Estimates, from a fitted model

ML-estimated E_g [eV]
Ba0.9Y0.1TiO3 is 3.3
Eu2MnOS6Si2 (P-42_1m) is 2.6
AgBa4InO6 is 3.0
Sn0.67Ge0.33O2 (P4_2/mnm) is 3.9
Gd6Bi0.95In0.05O12 is 2.3
Sb0.7821As0.0079Bi1.15S3.06 is 1.3
CaGeN2 is 3.7
KEuO2 is 3.5